# Machine-learning estimates

[ML-DFT-r2SCAN] Sr2Zn6Ge3 (space group P-62m): max. plasma freq. = 4.17 eV
[ML-DFT-r2SCAN] SrPdAlSi₂ (space group I4̄m2): hyperbolic bandwidth = 0.000 eV
[ML-r²SCAN+rVV10] BeCdSeS (space group R3m): energy offset of the second conduction band from the first = 1.25 eV
[ML-DFT-r2SCAN] PtCuBe₂ (space group P4/mmm): binding energy per atom relative to free atoms (SOC included) = 4.60 eV per atom
[ML-r²SCAN+rVV10 shifted to the HSE06 gap] ZrW₂O₈ (space group C2/m): estimated blueshift of the absorption onset from the bandgap = 0.275 eV
[ML-DFT-r2SCAN] Rh₅BAl₆ (space group P4/mmm): wavelength at the reflectance minimum = 474 nm
[ML-r²SCAN with HSE06 band edges] YAgSe₂ (space group P2₁2₁2₁), Br incorporated on the Se sublattice, growth conditions giving the lowest defect formation energy (remark: further charges may be stable): formation energy at the VBM for charge state 0 = 1.90 eV
[ML-DFT-r2SCAN] Sc₂CoIrZn (space group P1): elastic stiffness C33 = 183 GPa